Machine-learning estimates for possibly hypothetical materials (not first-principles results)

We ran ML-DFT (r2SCAN) on melt-quenched amorphous B<sub>30</sub>Ni<sub>28</sub>Si<sub>42</sub> (remark: a learned potential made the glass) and found that its dens. is 4.9 g/cm3.

We ran ML-r²SCAN+rVV10 on melt-quenched amorphous Zn<sub>0.77</sub>La<sub>0.1</sub>Ga<sub>0.07</sub>Sn<sub>0.06</sub>O<sub>1.145</sub> (remark: a learned potential made the glass) and found that its dens. is 5.8 g/cm3.

We ran ML-DFT (r2SCAN) on a-Fe<sub>43</sub>Ti<sub>16</sub>W<sub>41</sub> (remark: a learned potential made the glass) and found that its dens. is 12.5 g/cm3.

When melt-quenched amorphous Ti<sub>0.62</sub>Zr<sub>0.2</sub>Si<sub>0.18</sub>O<sub>2</sub> is calculated with ML-r²SCAN+rVV10 (remark: a learned potential made the glass), the dens. is 3.9 g/cm3.

When amorphous Y60Al40 oxide is calculated with ML-r²SCAN+rVV10 (remark: a learned potential made the glass), the dens. is 4.5 g/cm3.

When melt-quenched amorphous Ge<sub>34</sub>Sb<sub>20</sub>Se<sub>37</sub>Te<sub>9</sub> is calculated with ML-r²SCAN+rVV10 (remark: a learned potential made the glass), the dens. is 5.2 g/cm3.

We ran ML-r²SCAN+rVV10 on amorphous Ge8Se71Te21 (remark: a learned potential made the glass) and found that its dens. is 4.6 g/cm3.

When melt-quenched amorphous Ga<sub>8</sub>Se<sub>6</sub>Si<sub>14</sub>Te<sub>72</sub> is calculated with ML-r²SCAN+rVV10 (remark: a learned potential made the glass), the dens. is 5.0 g/cm3.

When melt-quenched amorphous Ta<sub>0.61</sub>Si<sub>0.39</sub>O<sub>2.305</sub> is calculated with ML-r²SCAN+rVV10 (remark: a learned potential made the glass), the dens. is 5.5 g/cm3.

We ran ML-r²SCAN+rVV10 on melt-quenched amorphous Hf<sub>0.5</sub>Si<sub>0.33</sub>Y<sub>0.17</sub>O<sub>1.915</sub> (remark: a learned potential made the glass) and found that its dens. is 6.4 g/cm3.

When melt-quenched amorphous Sn<sub>0.48</sub>Ta<sub>0.36</sub>In<sub>0.16</sub>O<sub>2.1</sub> is calculated with ML-r²SCAN+rVV10 (remark: a learned potential made the glass), the dens. is 7.2 g/cm3.

When a-Ni<sub>73</sub>P<sub>27</sub> is calculated with ML-DFT (r2SCAN) (remark: a learned potential made the glass), the dens. is 7.8 g/cm3.

When melt-quenched amorphous Ge<sub>29</sub>S<sub>7</sub>Se<sub>64</sub> is calculated with ML-r²SCAN+rVV10 (remark: a learned potential made the glass), the dens. is 4.0 g/cm3.

We ran ML-r²SCAN+rVV10 on melt-quenched amorphous Ga<sub>6</sub>S<sub>43</sub>Zr<sub>51</sub> (remark: a learned potential made the glass) and found that its dens. is 5.6 g/cm3.

When melt-quenched amorphous Ge<sub>47</sub>P<sub>6</sub>Se<sub>10</sub>Te<sub>37</sub> is calculated with ML-r²SCAN+rVV10 (remark: a learned potential made the glass), the dens. is 5.3 g/cm3.

We ran ML-DFT (r2SCAN) on amorphous Ga40Ni26P29Si5 (remark: a learned potential made the glass) and found that its dens. is 5.6 g/cm3.